Machine-learning estimates, not calculations

According to estimated r2SCAN+rVV10, a hexagonal Dy(10-11)/monoclinic BaBiO<sub>3</sub>(111) stack (remark: this method failed a lab check: work of separation) has a W<sub>sep</sub> of 4.76 J m-2. According to estimated r2SCAN+rVV10, LiTaO<sub>3</sub>(11−20) (lithium niobate structure) with a Nb(110) overlayer (remark: this method failed a lab check: a work of adhesion's change between two substrates) has a W<sub>sep</sub> of 2.32 J m-2. At the estimated r2SCAN+rVV10 level, Pm-3n Nb3Pt(110) on Fm-3m CoSi2(110) shows a W<sub>sep</sub> of 4.58 J m-2. According to estimated r2SCAN+rVV10, a tetragonal PdHg(110)/rhombohedral ZnSnF<sub>6</sub>(01-12) stack (remark: this method failed a lab check: work of separation) has a W<sub>sep</sub> of 0.41 J m-2. At the estimated r2SCAN+rVV10 level, B-terminated ScB<sub>2</sub>(0001) (aluminium diboride structure) with an Al<sub>3</sub>Sc(111) overlayer (remark: this method has passed no lab check, and failed one on pairs that react) shows a W<sub>sep</sub> of 4.13 J m-2. According to estimated r2SCAN+rVV10, an orthorhombic Ta<sub>5</sub>B<sub>6</sub>(010)/hexagonal Tc(0001) stack has a W<sub>sep</sub> of 5.91 J m-2. At the estimated r2SCAN+rVV10 level, C2/m NbAs2(20-1) on R-3m SrCN2(11-20) (remark: this method failed a lab check: work of separation) shows a W<sub>sep</sub> of 0.82 J m-2. At the estimated r2SCAN+rVV10 level, R-3m As(0001) on Fm-3m ZrO2(111) (remark: this method failed a lab check: work of separation) shows a W<sub>sep</sub> of 0.49 J m-2.